Machine-learning estimates for real and hypothetical materials (not calculations)

BaRhPtMg5 [Imm2] | ML-r²SCAN | plasmonic quality −ε1/ε2 at 633 nm: 0.8
Ni5ZnS [P4/mmm] | ML-r²SCAN | plasmonic quality −ε1/ε2 at 633 nm: 0.5
LaIr2GeP [P2] | ML-r²SCAN | plasmonic quality −ε1/ε2 at 633 nm: 0.0
orthorhombic Y₄GaCo₃BRh₃ [Imm2, No. 44] | ML-r²SCAN | plasmonic quality −ε1/ε2 at 633 nm: 0.0
monoclinic AuSe [C2/c, No. 15] | ML-r²SCAN | plasmonic quality −ε1/ε2 at 633 nm: 0.1
orthorhombic RuPa₂Zr₂C₂ [Cmcm, No. 63] | ML-r²SCAN | plasmonic quality −ε1/ε2 at 633 nm: 0.0
NiRhPt6 [P4/mmm] | ML-r²SCAN | plasmonic quality −ε1/ε2 at 633 nm: 0.8
La3Mg2In3Ag2Au4 [P3m1] | ML-r²SCAN | plasmonic quality −ε1/ε2 at 633 nm: 0.3
tetragonal Ni₄MgLa₂Ge₃ [P4̄m2, No. 115] | ML-r²SCAN | plasmonic quality −ε1/ε2 at 633 nm: 0.1
CuZr2Pd3 [P4/mmm] | ML-r²SCAN | plasmonic quality −ε1/ε2 at 633 nm: 0.1
tetragonal AlCo₂Nb₂ [P4/mbm, No. 127] | ML-r²SCAN | plasmonic quality −ε1/ε2 at 633 nm: 0.0
tetragonal NiBaAs [P4/nmm, No. 129] | ML-r2SCAN+rVV10 | plasmonic quality −ε1/ε2 at 633 nm: 0.1
trigonal YMg₃ [P3̄m1, No. 164] | ML-r²SCAN | plasmonic quality −ε1/ε2 at 633 nm: 0.5
cubic RuY₄Ge₁₂ [Im3̄m, No. 229] | ML-r²SCAN | plasmonic quality −ε1/ε2 at 633 nm: 0.1
orthorhombic Ca₃Sb [Pnma, No. 62] | ML-r2SCAN+rVV10 | plasmonic quality −ε1/ε2 at 633 nm: 0.0
CrGa3Ni9Ag7 [P-1] | ML-r²SCAN | plasmonic quality −ε1/ε2 at 633 nm: 0.5
orthorhombic ZnRu₃ [Cmmm, No. 65] | ML-r²SCAN | plasmonic quality −ε1/ε2 at 633 nm: 0.3
monoclinic Rh₃Te₈ [C2/c, No. 15] | ML-r²SCAN | plasmonic quality −ε1/ε2 at 633 nm: 0.0
monoclinic TaTiB₂ [P2/m, No. 10] | ML-r²SCAN | plasmonic quality −ε1/ε2 at 633 nm: 0.0
tetragonal Al₂Au₉Ti [P4/mmm, No. 123] | ML-r²SCAN | plasmonic quality −ε1/ε2 at 633 nm: 0.3
CaSc3Bi2 [C2/c] | ML-r2SCAN+rVV10 | plasmonic quality −ε1/ε2 at 633 nm: 0.0
tetragonal Ga₃Sc₂Ba [P4/mmm, No. 123] | ML-r²SCAN | plasmonic quality −ε1/ε2 at 633 nm: 0.1
tetragonal GaAg₄Sr₂Ge₃ [P4/m, No. 83] | ML-r²SCAN | plasmonic quality −ε1/ε2 at 633 nm: 1.1
tetragonal Sn₄Au₃IrBa₂ [P4̄m2, No. 115] | ML-r²SCAN | plasmonic quality −ε1/ε2 at 633 nm: 0.4